We used a machine-learned model to estimate what the named method would give for every value below; these are not calculations or measurements. Some random noise has been added.

With exchange and correlation described by ML-predicted r2SCAN, the work of separation (relaxed separated slabs minus the joined interface, per unit area, with the impurity on its preferred side) for Sr(111) bonded to V2C(111) (ζ-Fe2N structure) with a sheet density of 1.1e15 H atoms per cm² in between (remark: not checked against measurements) is about 1.6 J/m2.
Our ML-predicted r2SCAN estimate of the work of separation for the interface between Cu(001) and TiSi-ended Ti5Si3(10-11) (Mn5Si3 structure) containing 12.3 B atoms per square nanometre (remark: not checked against measurements) is about 2.59 J/m2.
The ML-predicted r2SCAN+rVV10 work of separation (relaxed, with the impurity staying on whichever surface gives the lower energy) for TiAl(101) on ZrO2(210) (polar orthorhombic hafnia structure) with 2.6e14 Cl atoms per square centimetre trapped beneath the film (remark: this method failed a lab check: a work of adhesion's change between two substrates) is 0.9 J/m².
For a system consisting of a film of Nb(110) on rock salt-type TiN(001) with N at an areal density of 7.8 nm^-2 at the interface (remark: this method has passed no lab check, and failed one on pairs that react), the ML-predicted r2SCAN+rVV10 work of adhesion (energy per area to part the interface into relaxed surfaces, leaving the impurity where the energy is lower) is 2.1 J/m².
The ML-predicted r2SCAN+rVV10 functional places the work of adhesion (energy per area to part the interface into relaxed surfaces, leaving the impurity where the energy is lower) for a film of Re(0001) on wurtzite-type ZnO(10-10) with 9.9 F atoms per square nanometre at the interface (remark: this method failed a lab check: a work of adhesion's change between two substrates) at 1.0 J/m2.
The work of separation (relaxed separated slabs minus the joined interface, per unit area, with the impurity on its preferred side) that ML-predicted r2SCAN assigns to an interface holding a sheet density of 4.9e14 Cl atoms per cm² between Al(111) and molybdenum disilicide-type MoSi2(101) (remark: not checked against measurements) is 0.4 J/m².
If you need the interfacial work of separation for the TiN(001)/tetragonal zirconia-type HfO2(101) interface after the addition of 4.5e14 H atoms per square centimetre (remark: not checked against measurements), ML-predicted r2SCAN gives 1.1 J/m².
Evaluating the impurity-modified work of separation for the CoAl(110)/B-ended aluminium diboride-type ScB2(0001) interface with 1.3e15 B atoms per square centimetre (remark: this method has passed no lab check, and failed one on pairs that react) with ML-predicted r2SCAN+rVV10 gives 3.32 J/m².
With the ML-predicted r2SCAN+rVV10 functional, the relaxed adhesion energy (work per area to split the interface, minimized over which surface keeps the impurity) for Ir(111) bonded to B-type pentoxide-type Ta2O5(111) with Cl at a coverage of 0.38 ML in between (remark: this method failed a lab check: a work of adhesion's change between two substrates) works out to 0.34 J/m2.
The ML-predicted r2SCAN value of the relaxed work of adhesion for rutile-type TiO2(110) covered first with 1.2e15 atoms/cm² of S and then with Zn(0001) (remark: not checked against measurements) is 0.8 J/m².
The relaxed interfacial work of separation for Au(001) deposited over 13.0 atoms/nm² of C on α-MoB-type WB(112) (remark: this method has passed no lab check, and failed one on pairs that react), according to ML-predicted r2SCAN+rVV10, is 1.50 J/m².
For a system consisting of Bi(0001) on tungsten carbide-type TaN(10-10) with H at an areal density of 6.9 nm^-2 between them (remark: this method has passed no lab check, and failed one on pairs that react), the ML-predicted r2SCAN+rVV10 relaxed work of separation (impurity left on the energetically preferred surface) is 0.6 J/m².
Q: What is the ML-predicted r2SCAN+rVV10 relaxed separation energy per unit area for In(101) bonded to SrO(001) (rock salt structure) with 1.3e15 atoms/cm² of C in between (remark: this method failed a lab check: a work of adhesion's change between two substrates)? A: 0.6 J/m².
We report the ML-predicted r2SCAN+rVV10 separation energy per unit area (after relaxation, impurity kept on the side that minimizes the energy) for α-MoB-type MoB(110) coated with Sn(100), with 8.1 atoms/nm² of P at the boundary (remark: this method has passed no lab check, and failed one on pairs that react) as 0.40 J/m2.
The relaxed film-substrate work of separation that ML-predicted r2SCAN+rVV10 assigns to Ir(111)/spinel-type ZnGa2O4(001) with N impurities at 6.5e14 cm⁻² between film and substrate (remark: this method failed a lab check: a work of adhesion's change between two substrates) is 0.60 J/m².
At the ML-predicted r2SCAN+rVV10 level, the impurity-modified work of separation for a layer of Pb(001) on a substrate of FeSi-type RhSi(110) with Cl at a coverage of 1 ML sandwiched between them (remark: this method has passed no lab check, and failed one on pairs that react) is 0.5 J/m².
The ML-predicted r2SCAN+rVV10 relaxed work of separation (cost per unit area of detaching the film, with the impurity on the more favourable face) for the interface between CoAl(110) and B-ended aluminium diboride-type ScB2(0001) containing 3.5 atoms of Mg per square nanometre (remark: this method has passed no lab check, and failed one on pairs that react) is about 1.2 J/m2.
